Surrogate-model predictions

Task: estimate the ML-HSE06 result for a complex of Br substituting for O and a single N interstitial at nearest-neighbour separation in monoclinic HfO2.
Answer: binding energy of the pair in charge state +6 -1.3 eV

Q: What does ML-predicted HSE06 give for the Cl_i-Na_i pair in zinc-blende ZnS (space group F-43m)?
A: The fixed-charge binding energy (q = 0) is 0.67 eV.

Task: estimate the ML-estimated HSE06 result for Sc at a C site paired with Si substituting for C in diamond.
Answer: stabilization energy of the pair in Sc_C(-1) + Si_C(0) → Sc_C–Si_C(-1) -2.26 eV

Task: estimate the ML-predicted HSE06 result for Ge on Ga's site next to P on Ga's site in beta-Ga2O3 (space group C2/m) (remark: shallow levels aren't counted).
Answer: location of ε(+3/+1) above the valence band edge 3.29 eV